Formula & Space group & Theory & Remark & ω$_{max}$(Γ) [cm^-1] \\
\hline
MgCu6As4 & P-6m2 & ML-r2SCAN & without LO-TO splitting & 250 \\
ZnFeCoTe$_{6}$ & C2/c & ML-r2SCAN+U & without LO-TO splitting & 227 \\
Ta2Pt2GaSb & I-42d & ML-r2SCAN & without LO-TO splitting & 230 \\
BaSrCrO$_{4}$ & P2$_{1}$/m & ML-PBEsol+U & without LO-TO splitting & 785 \\
pyrochlore Lu$_{2}$Ru$_{2}$O$_{7}$ & - & ML-r2SCAN & without LO-TO splitting & 727 \\
ZnB₆O₁₀ & P2₁/c & ML-r2SCAN & without LO-TO splitting & 1532 \\
Mg$_{2}$InVN$_{4}$ & Pmn2$_{1}$ & ML-r2SCAN & without LO-TO splitting & 825 \\
LiGaTi2O6 & R-3 & ML-PBE0 & without LO-TO splitting & 731 \\
NaLi$_{3}$Ca$_{4}$Ga$_{4}$N$_{8}$ & P$\bar{1}$ & ML-r2SCAN & without LO-TO splitting & 685 \\
CrV$_{7}$Si$_{3}$BO$_{16}$ & R3m & ML-r2SCAN & without LO-TO splitting & 972 \\
CaPdIn2 & Cmcm & ML-r2SCAN & without LO-TO splitting & 184 \\
AgPtAuF$_{6}$ & P$\bar{3}$1c & ML-r2SCAN & without LO-TO splitting & 532 \\
Fr$_{2}$TcCl$_{6}$ & Fm$\bar{3}$m & ML-r2SCAN+rVV10 & without LO-TO splitting & 324 \\
CaAl$_{2}$GeO$_{6}$ & C2/c & ML-r2SCAN & without LO-TO splitting & 942 \\
La3CoO6 & Cmc21 & ML-r2SCAN & without LO-TO splitting & 613 \\
In(SeO$_{3}$)F & P3m1 & ML-r2SCAN & without LO-TO splitting & 851 \\
K2LiTaSe4 & Fddd & ML-r2SCAN & without LO-TO splitting & 372 \\
Sc$_{3}$Ta$_{2}$Co$_{6}$Ir$_{3}$Au$_{16}$ & Fm$\bar{3}$m & ML-r2SCAN & without LO-TO splitting & 241 \\
Sr$_{4}$Mo$_{3}$O$_{10}$ & Cmce & ML-r2SCAN & without LO-TO splitting & 772 \\
CaAlGaSnAs$_{2}$O$_{5}$ & P1 & ML-HSE06 & without LO-TO splitting & 797 \\
Ca4Mo2O9 & C2/c & ML-HSE06 & without LO-TO splitting & 819 \\
Na$_{2}$Zn$_{2}$O$_{3}$ & P4$_{3}$2$_{1}$2 & ML-r2SCAN & without LO-TO splitting & 615 \\
gallium(III) phosphate & I$\bar{4}$ & ML-r2SCAN & without LO-TO splitting & 1140 \\
WMo2S6 & P-6m2 & ML-r2SCAN+rVV10 & without LO-TO splitting & 471 \\
Ag$_{2}$GaAlS$_{4}$ & P$\bar{1}$ & ML-r2SCAN & without LO-TO splitting & 444 \\
Bi4Ge3O12 & I-43d & ML-r2SCAN & without LO-TO splitting & 821 \\
Sn$_{2}$Nb$_{15}$O$_{32}$ & R$\bar{3}$ & ML-r2SCAN & without LO-TO splitting & 816 \\
Pm2SiO4Se & Pbcm & ML-r2SCAN & without LO-TO splitting & 988 \\
NaTa$_{2}$AgP$_{4}$O$_{16}$ & Pmc2$_{1}$ & ML-r2SCAN & without LO-TO splitting & 1299 \\
In$_{2}$WO$_{6}$ & P321 & ML-r2SCANh & without LO-TO splitting & 861 \\
orthorhombic neodymium ferrite & - & ML-r2SCANh & without LO-TO splitting & 665 \\
Bi$_{2}$CS$_{4}$ & Pnma & ML-r2SCAN+rVV10 & without LO-TO splitting & 1112 \\